Estimated by a model fitted to DFT

I41md TaAs(103) on P4/mmm MnPd(110) | ML-r2SCAN+rVV10 | work of separation 2.66 J/m²
orthorhombic TiSi(110)/rhombohedral RbNdS2(10-14) stack | ML-r2SCAN+rVV10 (remark: this method failed a lab check: work of separation) | work of separation 0.75 J/m²
hexagonal YbSi2(11-20)/TiSi2(001) [Fddd] stack | ML-r2SCAN+rVV10 | work of separation 2.2 J/m²
rhombohedral AlF3(01-12)/rhombohedral GaGeTe(0001) stack | ML-r2SCAN+rVV10 | work of separation 0.21 J/m²